Estimates, from a fitted model

Rb2ZrTeO6's ML-estimated thermal conductivity is 5.9 W/(m K).
Datasheet — AlSnSe3
ML-estimated thermal conductivity ........ 1.20 W/(m K)
The ML-estimated thermal conductivity of BaZn5Sb2P2 is generally given as 2.2 W/(m K).
Similarly, the ML-estimated thermal conductivity of B2Ti2O7 is 11.3 W m⁻¹ K⁻¹.
Likewise, MgAlAgHg3Te6 possesses an ML-estimated thermal conductivity of 0.56 W m⁻¹ K⁻¹.
Zn0.4Ba0.6TiS3 has a room-temperature ML-estimated thermal conductivity of 0.54 W/(m K).
Hint: Cu2GaSe3 has an ML-estimated thermal conductivity of 7.0 W/(m K).
Near room temperature, the ML-estimated total thermal conductivity of SrMgSi (Pnma) is 3.05 W/(m K).